Surrogate-model predictions

Compound; Theory; Remark; Result
Ce (111) bonded to O-terminated delafossite-type PtCoO₂ (011̄1); surrogate r²SCAN+rVV10; this method has passed no lab check, and failed one on pairs that react; separation work 4.1 J/m^2
CoGe₂ (110) (Cmce) covered by Au (100) (Fm3̄m); surrogate r²SCAN+rVV10; -; ideal work of separation (W_sep) 2.7 J/m^2
YPd₃ (110) (Pm3̄m) covered by CrB₄ (101) (Pnnm); surrogate r²SCAN+rVV10; -; ideal work of separation (W_sep) 3.1 J/m^2
FeAl₆ (001) (Cmcm) covered by TiTe₂ (0001) (P3̄m1); surrogate r²SCAN+rVV10; -; ideal work of separation (W_sep) 0.8 J/m^2
HfO₂ (100) (Pca2₁) covered by Nb₅Si₃ (100) (I4/mcm); surrogate r²SCAN+rVV10; this method failed a lab check: work of separation; ideal work of separation (W_sep) 2.1 J/m^2
NdPt₂ (100) (Fd3̄m) covered by NdCd (110) (Pm3̄m); surrogate r²SCAN+rVV10; -; ideal work of separation (W_sep) 2.7 J/m^2
V (100) (Im3̄m) covered by PrMg₂ (100) (Fd3̄m); surrogate r²SCAN+rVV10; -; ideal work of separation (W_sep) 2.8 J/m^2
P213 PtAl(110) on I4/m Nb5Se4(110); surrogate r²SCAN+rVV10; -; ideal work of separation (W_sep) 1.6 J/m^2
Zr₃Si (110) (P4₂/n) covered by Ir₂Si (001) (Pnma); surrogate r²SCAN+rVV10; -; ideal work of separation (W_sep) 5.2 J/m^2
Pnma TlAgTe(001) on I41/amd HfSiO4(110); surrogate r²SCAN+rVV10; -; ideal work of separation (W_sep) 0.4 J/m^2
CaGeN₂ (100) (I4̄2d) covered by CaO₂H₂ (0001) (P3̄m1); surrogate r²SCAN+rVV10; -; ideal work of separation (W_sep) 0.9 J/m^2
Cs₂PtC₂ (112̄0) (P3̄m1) covered by Y₄C₅ (110) (Pbam); surrogate r²SCAN+rVV10; this method failed a lab check: work of separation; ideal work of separation (W_sep) 0.9 J/m^2
HfH₂ (112) (I4/mmm) covered by ZrSi₂ (010) (Cmcm); surrogate r²SCAN+rVV10; -; ideal work of separation (W_sep) 2.9 J/m^2
K₂PtCl₆ (110) (Fm3̄m) covered by LaPt₂ (110) (Fd3̄m); surrogate r²SCAN+rVV10; this method failed a lab check: work of separation; ideal work of separation (W_sep) 2 J/m^2
Bi₂Al₄O₉ (001) (Pbam) covered by ZrTe (101̄0) (P6̄m2); surrogate r²SCAN+rVV10; this method failed a lab check: work of separation; ideal work of separation (W_sep) 0.3 J/m^2
LaZn (100) (Pm3̄m) covered by ScAl₃ (110) (Pm3̄m); surrogate r²SCAN+rVV10; -; ideal work of separation (W_sep) 2.4 J/m^2
IrGe₄ (0001) (P3₁21) covered by ZrTe₃ (101̄) (P2₁/m); surrogate r²SCAN+rVV10; -; ideal work of separation (W_sep) 1.1 J/m^2
Nd₂O₂Se (0001) (P3̄m1) covered by Cr₂AlC (0001) (P6₃/mmc); surrogate r²SCAN+rVV10; this method failed a lab check: work of separation; ideal work of separation (W_sep) 2.1 J/m^2
Ni₃Sn₄ (001) (C2/m) covered by YMg (100) (Pm3̄m); surrogate r²SCAN+rVV10; -; ideal work of separation (W_sep) 2.5 J/m^2
CaPtF₆ (011̄2) (R3̄) covered by Fe₃O₄ (111) (Fd3̄m); surrogate r²SCAN+rVV10; this method failed a lab check: work of separation; ideal work of separation (W_sep) 2.9 J/m^2
CaO (100) (Fm3̄m) covered by HgF₂ (100) (Fm3̄m); surrogate r²SCAN+rVV10; -; ideal work of separation (W_sep) 1.4 J/m^2
Bi₄Si₃O₁₂ (110) (I4̄3d) covered by Nb₃Te (110) (Pm3̄n); surrogate r²SCAN+rVV10; this method failed a lab check: work of separation; ideal work of separation (W_sep) 2.7 J/m^2
P6/mmm MgB2(10-11) on P6/mmm TiB2(10-12); surrogate r²SCAN+rVV10; -; ideal work of separation (W_sep) 3 J/m^2
Hf₂Te (100) (C2/m) covered by La (111) (Fm3̄m); surrogate r²SCAN+rVV10; -; ideal work of separation (W_sep) 1.9 J/m^2
P-31c Ti3O(0001) on Fm-3m Yb(100); surrogate r²SCAN+rVV10; -; ideal work of separation (W_sep) 2.4 J/m^2
Ca₃WO₆ (101̄) (P2₁/c) covered by MnF₂ (100) (P4₂/mnm); surrogate r²SCAN+rVV10; -; ideal work of separation (W_sep) 1.6 J/m^2
PbI₂ (0001) (P6₃mc) covered by Al₂O₃ (0001) (R3̄c); surrogate r²SCAN+rVV10; -; ideal work of separation (W_sep) 0.4 J/m^2
MgAu (111) (Pm3̄m) covered by TaN (100) (Fm3̄m); surrogate r²SCAN+rVV10; -; ideal work of separation (W_sep) 1.6 J/m^2
MgO (100) (Fm3̄m) covered by Sr₃As₄ (110) (Fdd2); surrogate r²SCAN+rVV10; -; ideal work of separation (W_sep) 0.5 J/m^2
Cu₂S (101) (P4₃2₁2) covered by PbTiO₃ (100) (Pm3̄m); surrogate r²SCAN+rVV10; -; ideal work of separation (W_sep) 0.7 J/m^2
ThNiSn (110) (F4̄3m) covered by V₃Ge (110) (Pm3̄n); surrogate r²SCAN+rVV10; this method failed a lab check: work of separation; ideal work of separation (W_sep) 3.2 J/m^2
F-43m VFeSb(110) on P63/mmc AgCoO2(10-10); surrogate r²SCAN+rVV10; -; ideal work of separation (W_sep) 1.9 J/m^2